Note: every value here is a machine-learned estimate of the named method's result; none was calculated or measured. Some random noise has been added.

According to estimated HSE06, the interstitial binding energy (relative to the existing neutral cluster and a distant neutral interstitial, positive if bound) for an interstitial Cl atom attached to a monovacancy with four Zn substituted in its first shell in Ge (Fd-3m) equals 5.5 eV.
Next is interstitial Mn trapped by the AsV cluster in Ge (Fd-3m), where estimated HSE06 puts the capture energy (drop in energy on adding one neutral interstitial to the neutral cluster) at about 3.6 eV.
The value we adopt for the estimated HSE06 neutral-interstitial binding energy of the Nb_i defect added to a dopant-vacancy complex of composition Sn4V in germanium is 2.0 eV.
With estimated HSE06, the defect-defect binding energy for Na at a site normally held by Si and an interstitial Ni atom side by side in SiGe (remark: all defects neutral) is about 2.31 eV.
Evaluating the pairwise binding energy for the Zr_i defect paired with an interstitial Sc atom at nearest-neighbour distance in Si (Fd-3m) (remark: all defects neutral) with estimated HSE06 gives about 1.7 eV.
Note that the estimated HSE06 capture energy (drop in energy on adding one neutral interstitial to the neutral cluster) for interstitial Au held at the dopant-decorated vacancy Mg4V in Si is about 4.5 eV.
For the Sc_i defect and the Sr_Si substitutional defect on neighbouring sites in Si (Fd-3m), the estimated HSE06 pair dissociation energy (energy needed to split the neutral pair into isolated neutral defects) is 2.86 eV.
Evaluating the binding energy (cost of moving the two defects far apart, all species neutral) for an extra W atom between lattice sites as a nearest neighbour of a single W atom replacing Si in SiGe, ordered as zinc blende (the real alloy is random) with estimated HSE06 gives 2.3 eV.
We consider silicon with Ba on the Si sublattice sitting right next to the C-on-Si substitution, for which the estimated HSE06 pair binding energy (neutral charge states, negative if unbound) is about 1.1 eV.
Property: association energy (energy released on pairing, with all species neutral); system: Ag occupying one Ge site and Bi substituting for Ge on neighbouring sites in germanium; estimated HSE06 value: 1.17 eV.
